These calculated values have been blurred a little, so none is exact.

Checked the approximate DFT-HSE06 metastable charge-state transition level (+3/+2) referenced to the VBM for a Mg(Ga)-N(O) pair in monoclinic gallium oxide and got 0.9 eV.
Evaluating the metastable charge-state transition level (+3/+2) under the CBM for an Al(Zr)-Cl(O) pair in monoclinic zirconia with approximate DFT-HSE06 gives about 4.8 eV.
The binding energy Eb (positive if bound) for neutral pair from neutral constituents for a Sr(Hf)-H(i) pair in monoclinic hafnium oxide (remark: the host may rearrange around Sr_Hf(0)), according to approximate DFT-HSE06, is about 4.75 eV.
Next is F-43m CdS(110) on Fddd Sc2Te3(001), where approximate r²SCAN+rVV10 with HSE06 band edges puts the band offset CBM(film) − CBM(substrate) at -0.36 eV.
Property: 3D migration barrier; system: interstitial Cl diffusion in silicon (q = +1) (remark: The program warned of excitonic_instability at the lowest form or on the highest hop, so an electronic state may not be the lowest; At the highest saddle the closed shell isn't the lowest electronic state); approximate DFT-HSE06 value: 2.3 eV.
For reference, the approximate DFT-r2SCAN energy of the lowest-lying structure found with net charge -1 and pair distance 4.2 Å, referenced to the closest pair for a N(O)-Ti(Hf) pair in ordered Hf0.5Zr0.5O2 (Pc, ordered alloy structure) is about 0.18 eV.
Turning to N migration by the vacancy mechanism in SiC (P63mc, 4H, on C's site, paired with a vacancy of C, charge -1), the approximate DFT-r2SCAN upper limit on E_mig for 3D diffusion amounts to 5.4 eV.
